Estimated by a model fitted to DFT

estimated r2SCAN meta-GGA run on cubic calcium fluoride in Fm-3m, interstitial Si (Si_{i}) diffusion, fluorite-type, q=+2 finished: migration barrier = 1.55 eV
ML-HSE06 hybrid DFT run on Al2O3 in C2/m, Cu migration by the vacancy mechanism, θ-phase, on Al's site, paired with a vacancy of Al, charge -4 finished: migration barrier = 2.34 eV
estimated HSE06 hybrid DFT run on 3C-silicon carbide, Al–Al complex (Al_{Si}–Al_{Si}) finished: pair binding energy (isolated defects minus complex) for neutral pair from neutral constituents = 0.17 eV
surrogate HSE06 hybrid DFT run on monoclinic HfO2 in P21/c, Fe on Hf's site next to interstitial Cu finished: pair binding energy (isolated defects minus complex) for Fe_{Hf} (q = -2) + Cu_{i} (q = +1) → (Fe_{Hf}–Cu_{i}) (q = -1) = 1.29 eV
ML-HSE06 hybrid DFT run on diamond cubic Si in Fd-3m, interstitial C next to interstitial Ni finished: pair binding energy (isolated defects minus complex) for neutral pair from neutral constituents = 0.88 eV
ML-r2SCAN meta-GGA run on monoclinic IGZO in P2/m, interstitial Ta (Ta_{i}) diffusion, ordered crystalline, q=+2 finished: migration barrier = 1.1 eV
ML-estimated HSE06 hybrid DFT run on alpha-gallium(III) nitride, Be–Hf complex (Be_{Ga}–Hf_{Ga}) finished: pair binding energy (isolated defects minus complex) for Be_{Ga} (q = -1) + Hf_{Ga} (q = +1) → (Be_{Ga}–Hf_{Ga}) (q = 0) = 0.59 eV
estimated HSE06 hybrid DFT run on monoclinic ordered Hf0.5Zr0.5O2 in Pc, interstitial Mn (Mn_{i}) diffusion, ordered ferroelectric, q=+3 finished: migration barrier = 2.17 eV